Crystal	Symmetry	System	Theory	Result
CdGa18P18S	P1	(01-1) surface, from the bulk band edges	ML-r2SCAN	ionisation energy 5.48 eV
Ca2Al2Sn2O9	Pbcn	-	ML-r2SCAN	hole effective mass 6.1 m_e